* Ba8Ni3Ag (R-3m): ML-r²SCAN+rVV10 product of resistivity and mean free path 37.5 ×10⁻¹⁶ Ω m²
* GaNb3O9 (Pc), at 300 kelvin: ML-r2SCAN meta-GGA percent of heat-carrying phonon scattering due to four-phonon processes 10.4
* ordered Al2.5In2.5P3Se3 (R3), at 300 kelvin: ML-r2SCAN meta-GGA lattice thermal conductivity κL 6.9 W/mK
* SrRuO3(101) on a MgGeP2(001) substrate: ML-r²SCAN+rVV10 minimum distance across the interface d_min 1.77 Å